{"compound": "Y2CuPdO6", "space_group": "#14", "method": "ML-r²SCAN+U", "mh [mₑ]": 2.80}
{"compound": "Ga6SnSe10", "space_group": "#5", "method": "ML-r²SCAN+rVV10", "mh [mₑ]": 2.04}
{"compound": "K2AsS3", "space_group": "#12", "method": "ML-r²SCAN+rVV10", "mh [mₑ]": 2.35}
{"compound": "HF", "space_group": "#19", "method": "ML-r²SCAN+rVV10", "mh [mₑ]": 8.3}
{"compound": "C14H11LiO4", "space_group": "#2", "method": "ML-r²SCAN+rVV10", "mh [mₑ]": 9.2}
{"compound": "Ta2O5", "space_group": "P1", "method": "ML-r²SCAN", "mh [mₑ]": 3.15}
{"compound": "K3Mn2Br2Cl5", "space_group": "#139", "method": "ML-r²SCAN+U+rVV10", "mh [mₑ]": 4.4}
{"compound": "Cs2AgHgH6", "space_group": "#139", "method": "ML-r²SCAN+rVV10", "mh [mₑ]": 0.57}
{"compound": "CuTeF6", "space_group": "Cc", "method": "ML-r²SCAN+U", "mh [mₑ]": 2.96}
{"compound": "TlGa(WO4)2", "space_group": "#164", "method": "ML-r²SCAN", "mh [mₑ]": 3.3}
{"compound": "GaSiO3", "space_group": "#162", "method": "ML-r²SCAN", "mh [mₑ]": 0.82}
{"compound": "KCuF3", "space_group": "P4/mbm", "method": "ML-r²SCAN", "mh [mₑ]": 2.39}
{"compound": "TlCoSbF6", "space_group": "#143", "method": "ML-r²SCAN+U", "mh [mₑ]": 9.5}
{"compound": "Sr2BiGaO6", "space_group": "Pnma", "method": "ML-r²SCAN", "mh [mₑ]": 2.13}
{"compound": "InAsSe3", "space_group": "Pnma", "method": "ML-r²SCAN+rVV10", "mh [mₑ]": 1.07}
{"compound": "LiBa2PuO6", "space_group": "#225", "method": "ML-r²SCAN+rVV10", "mh [mₑ]": 3.3}
{"compound": "ZrPtSn", "space_group": "#216", "method": "ML-r²SCAN", "mh [mₑ]": 0.83}
{"compound": "CH2HgN5", "space_group": "P21/c", "method": "ML-r²SCAN+rVV10", "mh [mₑ]": 2.84}
{"compound": "ZnGa2SiAs4", "space_group": "#150", "method": "ML-r²SCAN", "mh [mₑ]": 0.41}
{"compound": "Y2Mg3Zn3Bi2O12", "space_group": "#13", "method": "ML-r²SCAN+U", "mh [mₑ]": 1.52}
{"compound": "C8H7EuO9S", "space_group": "P-1", "method": "an ML model of a calculation of effective masses (r²SCAN on HSE06's structure, without spin-orbit coupling)", "average hole effective mass [mₑ]": 8.8}
{"compound": "AgNbMoS4", "space_group": "#63", "system": "carriers: holes", "method": "ML-HSE06 with spin-orbit coupling where it matters, averaged at 300 K, over all directions", "direction-averaged hole mass from HSE06 [mₑ]": 0.65}
{"compound": "Mg4Te3S", "space_group": "#221", "method": "ML-r²SCAN", "mh [mₑ]": 0.57}
{"compound": "Hg2AlS4", "space_group": "#2", "method": "ML-r²SCAN+rVV10", "mh [mₑ]": 1.34}
{"compound": "AlGa4Si2AgS12", "space_group": "#84", "method": "ML-r²SCAN+rVV10", "mh [mₑ]": 2.34}
{"compound": "TcGeTeO6", "space_group": "P312", "method": "ML-r²SCAN", "mh [mₑ]": 2.75}
{"compound": "RbGdSrS3", "space_group": "Cmcm", "method": "ML-r²SCAN+rVV10", "mh [mₑ]": 1.51}
{"compound": "K3Bi2Se3Br3O9", "space_group": "#12", "method": "ML-r²SCAN", "mh [mₑ]": 3.09}
{"compound": "Sr2TiTe2PbO12", "space_group": "P-3m1", "method": "ML-r²SCAN", "mh [mₑ]": 5.9}
{"compound": "Rb5Cr4O12", "space_group": "#2", "method": "ML-r²SCAN+U", "mh [mₑ]": 22.2}
{"compound": "YZr2F11", "space_group": "#72", "method": "ML-r²SCAN", "mh [mₑ]": 9.6}
{"compound": "CuRuF6", "space_group": "P-1", "method": "ML-r²SCAN", "mh [mₑ]": 5.5}